| formula | functional | interfacial energy [J/m^2] |
|---|---|---|
| BeTe(001) with a TiAl2 overlayer | ML-r2SCAN meta-GGA | 1.04 |
| AlGaSb2(110) with a ZrRu2 overlayer | ML-r2SCAN meta-GGA | 0.41 |
| Si(100) with a TiAl overlayer, with segregated Te | ML-r2SCAN meta-GGA | 0.62 |
| InAlAs2(110) with an YZn3 overlayer | ML-r2SCAN meta-GGA | 0.05 |